Properties predicted by machine learning for materials that may not exist (not calculations):

[ML-r2SCAN with HSE06's shift] non-crystalline Te0.68Zr0.32O2 (remark: a learned potential made the glass; this method failed a lab check): estimated Tauc gap = 3.74 eV
[ML-HSE06 with spin–orbit coupling] gallium phosphide/Al0.875Ga0.125As0.3125P0.6875 heterojunction on a (001) AlP substrate (remark: this method failed a lab check): valence-band edge of the first layer above that of the second layer = 0.29 eV
[ML-r2SCAN+rVV10] amorphous In53W27Ga20 oxide (remark: a learned potential made the glass): formation energy relative to the pure elements = -1.99 eV/atom
[ML-r2SCAN with hybrid band edges] amorphous Nb0.8Mg0.2O1.6N0.4 on monolayer MoTe2 (remark: a learned potential made the glass; this method failed a lab check): conduction band discontinuity (insulator relative to the semiconductor) = -0.06 eV
[ML-r2SCAN with HSE06's shift] non-crystalline B0.67Pb0.33O1.34 (remark: a learned potential made the glass; this method failed a lab check): estimated Tauc gap = 4.25 eV
[ML-r2SCAN+rVV10] amorphous Si49Y43Hf8 oxide (remark: a learned potential made the glass): Young's modulus = 95 GPa
[ML-r2SCAN+rVV10 with HSE06 band edges] monolayer GaSe on Au(110) (remark: this method failed a lab check): n-type Schottky barrier = 0.81 eV
[ML-r2SCAN with HSE06 band edges] Ti3Ir on germanium(111) (remark: this method failed a lab check): n-type Schottky barrier = 0.43 eV
[ML-HSE06+D3] BrGeS3 [P-31m], neutral S vacancy, S-rich: energy of formation = 0.74 eV
[ML-r2SCAN with HSE06 band edges] lutetium diboride on germanium(110) (remark: this method failed a lab check): n-type Schottky barrier = 0.50 eV
[ML-r2SCAN with HSE06 band edges] Sr6ScAl(BO3)6 [R-3], N-on-O substitution (remark: further charges may be stable): (0/-) defect level above the top of the valence band = 2.78 eV
[ML-r2SCAN] (110)-oriented Mg4TeSe3 surface [P-43m]: surface energy = 0.51 J/m2